Approximate values from a learned model for materials that may not exist (not simulated directly).

ML-DFT-r2SCAN gives La8Al4VCo9 (Im-3m) a G of 25.9 GPa.
ML-DFT-r2SCAN gives Co13Pd3 (Amm2, #38) a G of 79 GPa.
ML-DFT-r2SCAN gives Pt6CuAl5 (Immm, #71) a G of 71 GPa.
ML-DFT-r2SCAN gives GaPO4 (C2221) a G of 22.1 GPa.
ML-DFT-r2SCAN gives CsSnAs (P6_3mc, #186) a G of 17.3 GPa.
ML-r2SCAN+rVV10 gives ordered Ca0.5Sr2.5As2 (C2/m, #12) a G of 16.4 GPa.
ML-DFT-r2SCAN predicts that Fe2AsSn4 (R-3m, #166) has a G of 35.5 GPa.
ML-DFT-r2SCAN predicts that TiNb4O5 (P4/mmm, #123) has a G of 153 GPa.